Learned estimates of DFT results for known or invented materials (not calculations).

ML-r²SCAN predicts that Pd15In4Sb (P4/mmm) has an imaginary part of the interband dielectric function at 1.5 eV of 38.6.

ML-r²SCAN predicts that Ca2CoAgIr4Au2 (Imm2) has an imaginary part of the interband dielectric function at 1.5 eV of 30.5.

ML-r²SCAN predicts that CrPd12In3 (P4/mmm) has an imaginary part of the interband dielectric function at 1.5 eV of 31.2.

ML-r²SCAN gives ZrIrV5 (P4/mmm) an imaginary part of the interband dielectric function at 1.5 eV of 35.8.

ML-r²SCAN gives Ta2CoIr5 (Amm2) an imaginary part of the interband dielectric function at 1.5 eV of 26.8.

ML-r²SCAN gives Ca2La7Y21Sn2 (P-1) an imaginary part of the interband dielectric function at 1.5 eV of 25.2.

ML-r2SCAN+rVV10 predicts that ordered GeTe0.8S0.2 (C2/m) has an imaginary part of the interband dielectric function at 1.5 eV of 65.

ML-r²SCAN predicts that In2Ge (R-3m) has an imaginary part of the interband dielectric function at 1.5 eV of 45.2.

ML-r²SCAN predicts that Sc3NbC (Pm-3m) has an imaginary part of the interband dielectric function at 1.5 eV of 19.7.

ML-r²SCAN gives Ta2Cr3Cu (P63/mmc) an imaginary part of the interband dielectric function at 1.5 eV of 37.9.

ML-r²SCAN gives HfZrNiCo (P4mm) an imaginary part of the interband dielectric function at 1.5 eV of 17.1.

ML-r²SCAN gives Ge3CuAg2 (P-3m1) an imaginary part of the interband dielectric function at 1.5 eV of 27.4.

ML-r²SCAN gives Mn4Al2Mo5Ir (I4/mmm) an imaginary part of the interband dielectric function at 1.5 eV of 37.5.

ML-r2SCAN+rVV10 predicts that Ta2WSe6 (C2/m) has an imaginary part of the interband dielectric function at 1.5 eV of 8.4.

ML-r²SCAN predicts that FeSi5Te5W (I4mm) has an imaginary part of the interband dielectric function at 1.5 eV of 15.0.

ML-r²SCAN gives SiTeSn2 (P-3m1) an imaginary part of the interband dielectric function at 1.5 eV of 20.5.

ML-r²SCAN gives Au2LaGa2 (P63/mmc) an imaginary part of the interband dielectric function at 1.5 eV of 21.4.

ML-r²SCAN gives V2PdPt9 (P4/mmm) an imaginary part of the interband dielectric function at 1.5 eV of 48.0.

ML-r2SCAN+U predicts that BiMnO4 (I41md) has an imaginary part of the interband dielectric function at 1.5 eV of 4.09.

ML-r²SCAN gives LaZn3Mn2 (C2/m) an imaginary part of the interband dielectric function at 1.5 eV of 29.8.

ML-r²SCAN predicts that ZrNi5Al4 (P4/mmm) has an imaginary part of the interband dielectric function at 1.5 eV of 8.9.

ML-r²SCAN gives La2ScAl4Ga3 (P-4m2) an imaginary part of the interband dielectric function at 1.5 eV of 30.7.

ML-r²SCAN predicts that Ni2PtGa2 (I4/mmm) has an imaginary part of the interband dielectric function at 1.5 eV of 18.2.

ML-r²SCAN gives Ba3CaSnPt (R-3m) an imaginary part of the interband dielectric function at 1.5 eV of 13.8.

ML-r²SCAN predicts that ordered Ag3Te6.5Se6.5 (Fmmm) has an imaginary part of the interband dielectric function at 1.5 eV of 18.8.

ML-r²SCAN predicts that Hf4Ni3Ru (P4/mmm) has an imaginary part of the interband dielectric function at 1.5 eV of 15.0.

ML-r²SCAN predicts that In5PdAs4 (P4/mmm) has an imaginary part of the interband dielectric function at 1.5 eV of 17.6.

ML-r²SCAN gives Mg5Se2Ga (Fmm2) an imaginary part of the interband dielectric function at 1.5 eV of 21.1.

ML-r²SCAN predicts that LaSn2AsN (Cmcm) has an imaginary part of the interband dielectric function at 1.5 eV of 15.2.

ML-r²SCAN predicts that Sr8Y7Mg4Rh (P3) has an imaginary part of the interband dielectric function at 1.5 eV of 16.3.

ML-r²SCAN gives Ta6Nb4Co5Mo3W2 (P-6m2) an imaginary part of the interband dielectric function at 1.5 eV of 39.0.

ML-r²SCAN gives Sc2Ir2Zn (C2/c) an imaginary part of the interband dielectric function at 1.5 eV of 23.7.